Output of a DFT surrogate for real and hypothetical materials (not calculations).

Calculations on Pt₉Cr₂Ti₄Y₉ (Ima2) with ML-r2SCAN meta-GGA yield a reflectance at 650 nm of 53.0 %.
With ML-r2SCAN meta-GGA, we obtain for Al₄TaSc₄Tb₂ (Fd3̄m) a reflectance at 650 nm of 55.4 %.
Calculations on CrAlCa₃ (Pm3̄m) with ML-r²SCAN+rVV10 yield a reflectance at 650 nm of 56.8 %.
With ML-r2SCAN meta-GGA, we obtain for NiAuCaSc (F4̄3m) a reflectance at 650 nm of 54.4 %.
Calculations on AgCuPt₂Sc₄ (R3̄m) with ML-r2SCAN meta-GGA yield a reflectance at 650 nm of 54.5 %.
Calculations on Ti₅Pd₃ (P4/mmm) with ML-r2SCAN meta-GGA yield a reflectance at 650 nm of 62.4 %.
With ML-r2SCAN meta-GGA, we obtain for NiScSi₂ (Immm) a reflectance at 650 nm of 49.5 %.
Calculations on VMn2Ca5 (I4/mmm) with ML-r2SCAN meta-GGA yield a reflectance at 650 nm of 56.6 %.
Calculations on Ir₂MgY₂Ca₃ (P1̄) with ML-r2SCAN meta-GGA yield a reflectance at 650 nm of 51.8 %.
With ML-r²SCAN+rVV10, we obtain for digallium tritelluride (R3̄m) a reflectance at 650 nm of 44.0 %.
With ML-r2SCAN meta-GGA, we obtain for VSe4Mo2 (P-1) a reflectance at 650 nm of 38.7 %.
Calculations on YHf₂TaZn₆PIr (Pnma) with ML-r2SCAN meta-GGA yield a reflectance at 650 nm of 53.0 %.
With ML-r2SCAN meta-GGA, we obtain for Rh₂Nb (Pnma) a reflectance at 650 nm of 58.5 %.
With ML-r2SCAN meta-GGA, we obtain for Ir₂TiZn₃ (Fd3̄m) a reflectance at 650 nm of 53.3 %.
With ML-r2SCAN meta-GGA, we obtain for GaPt₃Pd (Cmcm) a reflectance at 650 nm of 65.6 %.
With ML-r²SCAN+rVV10, we obtain for Y₈P₃Te₄Se (R3̄m) a reflectance at 650 nm of 28.4 %.
Calculations on Os₇Lu₄Ge₆ (Im3̄m) with ML-r2SCAN meta-GGA yield a reflectance at 650 nm of 45.8 %.
Calculations on PdAl₃Mg₂₂Ca (P4₂/mmc) with ML-r2SCAN meta-GGA yield a reflectance at 650 nm of 83.8 %.
Calculations on SnCdRhNb (I4̄m2) with ML-r2SCAN meta-GGA yield a reflectance at 650 nm of 52.1 %.
With ML-r2SCAN meta-GGA, we obtain for Ga₄ZnPd₃La₂ (P4̄m2) a reflectance at 650 nm of 62.5 %.
Calculations on ScRhB (P2/m) with ML-r2SCAN meta-GGA yield a reflectance at 650 nm of 50.5 %.
With ML-r²SCAN+rVV10, we obtain for ordered SrHf₀.₆Ti₀.₄P₂ (R3̄m) a reflectance at 650 nm of 42.2 %.
With ML-r2SCAN meta-GGA, we obtain for Sn₂In₃CuCa₃ (P6̄2m) a reflectance at 650 nm of 63.6 %.
Calculations on Hf6NiGe2 (P-62m) with ML-r2SCAN meta-GGA yield a reflectance at 650 nm of 54.1 %.